Surrogate-model predictions

We ran surrogate HSE06 on Cd_Al-Cr_i in θ-aluminum(III) oxide (remark: shallow levels aren't counted) and found that its acceptor level (0/1-) above E_v is 5.38 eV.

We ran estimated HSE06 on Si_Y-Be_i in cubic yttrium sesquioxide (space group No. 206) (remark: shallow levels aren't counted) and found that its triple acceptor level (2-/3-) above E_v is 5.6 eV.

When Ti_Al-Na_i in wurtzite aluminium nitride (space group No. 186) is calculated with surrogate HSE06 (remark: shallow levels aren't counted), the donor level (1+/0) above E_v is 4.11 eV.

We ran ML-estimated HSE06 on a Li interstitial defect paired with a vanadium interstitial defect in c-elemental silicon (remark: shallow levels aren't counted) and found that its donor level (1+/0) above E_v is 0.89 eV.

When Na_Hf-N_i in monoclinic hafnium(IV) oxide (space group No. 14) is calculated with ML-predicted HSE06 (remark: shallow levels aren't counted), the double acceptor level (1-/2-) above E_v is 2.81 eV.

We ran surrogate HSE06 on Ta_Zr-Ti_Zr in monoclinic zirconium(IV) oxide (space group No. 14) (remark: shallow levels aren't counted) and found that its double acceptor level (1-/2-) above E_v is 5.14 eV.

We ran estimated HSE06 on Y_B-Na_i in boron nitride (BN) (space group No. 216) (remark: shallow levels aren't counted) and found that its acceptor level (0/1-) above E_v is 5.61 eV.

When W on Hf's site next to Zn on Hf's site in HfZrO4 (space group Pc) (an ordered alloy) is calculated with ML-predicted HSE06 (remark: shallow levels aren't counted), the acceptor level (0/1-) above E_v is 3.5 eV.

We ran surrogate HSE06 on substitutional K on the Zn site complexed with substitutional Na on the Zn site in ZnO (remark: shallow levels aren't counted) and found that its donor level (1+/0) above E_v is 0.14 eV.

When Zn_Ge-Ni_i in zinc-blende Si0.5Ge0.5 (space group No. 216) (ordered alloy) is calculated with surrogate HSE06 (remark: shallow levels aren't counted), the double acceptor level (1-/2-) above E_v is 0.81 eV.

We ran ML-estimated HSE06 on P on Si's site next to a vacancy of Si in 4H-SiC (space group P63mc) (remark: shallow levels aren't counted) and found that its acceptor level (0/1-) above E_v is 1.85 eV.